Values estimated by a neural network for known or invented materials (not calculations)

Compound & Space group & Case & Method & Defect formation enthalpy ΔHf [eV] \\
\hline
ZnCo6P4 & #187 & neutral V_Zn, in the zinc-rich limit & ML-DFT (r2SCAN) & 0.60 \\
LiTaO2F2 & P21/c & neutral F vacancy, F-rich & ML-DFT (r2SCAN) & 6.30 \\
Y4TiN5 & #12 & neutral V_N, in the nitrogen-rich limit & ML-DFT (r2SCAN) & 3.75 \\
sodium metasilicate & #36 & neutral V_O, in the oxygen-rich limit & ML-hybrid DFT (HSE06) & 5.80 \\
ordered Ga2CSe0.5S0.5 & #82 & neutral V_S, in the sulfur-rich limit & ML-DFT (r2SCAN) & 3.67 \\
YNiAl & #62 & neutral V_Ni, in the nickel-rich limit & ML-DFT (r2SCAN) & 1.55 \\
Ca5MnPt6 & #65 & neutral V_Pt, in the platinum-rich limit & ML-DFT (r2SCAN) & 1.23 \\
AgTlO2 & R-3m & neutral Ag vacancy, Ag-rich & ML-DFT (r2SCAN) & 1.41 \\
Ta2Ti6Sb3PbN6 & R3m & neutral Sb vacancy, Sb-rich & ML-DFT (r2SCAN) & 0.04 \\
diplatinum silicide & #62 & neutral V_Pt, in the platinum-rich limit & ML-DFT (r2SCAN) & 0.96 \\
Sr3AsN & #62 & neutral V_N, in the nitrogen-rich limit & ML-r2SCAN+rVV10 & 2.81 \\
La2Fe4AlSi3 & #115 & neutral V_La, in the lanthanum-rich limit & ML-DFT (r2SCAN) & 4.01 \\